Estimated by a model fitted to DFT

estimated HSE06 run on diamond cubic Si, Cl interstitial paired with the Na interstitial finished: binding energy (positive if they attract) (between neutral defects) = 0.6 eV
ML-estimated HSE06 run on HfO2 (Pca2_1, no. 29), Lu on the Hf site paired with Si on the O site finished: binding energy (positive if they attract) (Lu_Hf(-1) + Si_O(-2) → Lu_Hf–Si_O(-3)) = -0.34 eV